Values estimated by a neural network

ML-r²SCAN predicts that cubic Zn₄SeTe₃(1 0 0) in P-43m, cubic (from the bulk band edges) has an E_vac − E_CBM of 3.59 eV.
ML-r²SCAN gives tetragonal MgTi₃Al₃Ga₂ in P4/mmm, tetragonal a ρλ along the worst axis of 40.2 ×10⁻¹⁶ Ω m².
ML-r²SCAN gives rhombohedral Sr₃Co₁₁Si₃Mo₉P in R-3m, rhombohedral a Re(ε) at 633 nm of 7.2.
ML-r²SCAN predicts that a neutral Mn vacancy in V6Mn6C in Fd-3m (Mn-rich) has a total moment difference (final − initial) of -1.78 Bohr magnetons.